Estimates for ideal, clean interfaces

ML-estimated r2SCAN+rVV10 predicts that Ir2P (100) covered by WSi2 (110) has a work of separation of 5.24 J/m².

ML-estimated r2SCAN+rVV10 predicts that Ag2BaGeS4 (001) covered by YSF (0001) has a work of separation of 0.69 J/m².

ML-estimated r2SCAN+rVV10 gives Ta2Ni (211) covered by Ag (111) a work of separation of 3.1 J/m².

ML-estimated r2SCAN+rVV10 predicts that YGe (111) covered by Al (100) has a work of separation of 1.79 J/m².

ML-estimated r2SCAN+rVV10 predicts that TmTl (100) covered by Ag (110) has a work of separation of 2.42 J/m².

ML-estimated r2SCAN+rVV10 gives Pt2B (0001) covered by Pt (111) a work of separation of 3.86 J/m².

ML-estimated r2SCAN+rVV10 predicts that Pm-3m PdCu3(111) on Fm-3m Cu(100) has a work of separation of 3.37 J/m².

ML-estimated r2SCAN+rVV10 gives the Cd (0001)/tugarinovite-structured MoO2 (−101) interface (remark: this method has passed no lab check, and failed one on pairs that react) a work of separation of 0.63 J/m².

ML-estimated r2SCAN+rVV10 predicts that RbAlF4 (100) covered by ErMg (110) (remark: this method failed a lab check: work of separation) has a work of separation of 0.97 J/m².

ML-estimated r2SCAN+rVV10 gives P4/mbm Nb3Si2(111) on P21/c MoO2(010) a work of separation of 2.65 J/m².

ML-estimated r2SCAN+rVV10 gives Pm-3m TlBr(110) on Immm K2PtS2(011) a work of separation of 0.42 J/m².

ML-estimated r2SCAN+rVV10 predicts that BaS3 (001) covered by TiTc (100) (remark: this method failed a lab check: work of separation) has a work of separation of 3.5 J/m².

ML-estimated r2SCAN+rVV10 predicts that LuIr2 (111) covered by Cu3Sn (100) has a work of separation of 3.22 J/m².

ML-estimated r2SCAN+rVV10 predicts that MgBr2 (0001) covered by HfSiO4 (101) has a work of separation of 0.39 J/m².

ML-estimated r2SCAN+rVV10 gives Pd7Se2 (10-1) covered by Ta5N6 (10-10) a work of separation of 3.36 J/m².

ML-estimated r2SCAN+rVV10 predicts that ScS (100) covered by Pd4Se (110) has a work of separation of 2.69 J/m².